Machine-learning estimates, not calculations

Compound & Theory & Separation work [J m⁻²] \\
\hline
tetragonal In(110) on a tetragonal Ni3P(101) substrate & ML-r²SCAN+rVV10 & 2.37 \\
hexagonal ScB2(11-20) on a tetragonal NbGa3(112) substrate & ML-r²SCAN+rVV10 & 3.3 \\